These calculated values have been blurred a little, so none is exact

We ran approximate HSE06 on V_C–P_Si in 4H-SiC and found that its complex binding energy for (P_Si-V_C)^-1 formed from P_Si^+1 + V_C^-2 (positive means attraction) is 1.66 eV. We ran approximate HSE06 on N on O's site next to Y on Hf's site in HfO2 (Pca21) and found that its complex binding energy for neutral pair from neutral constituents (positive means attraction) is 1.42 eV.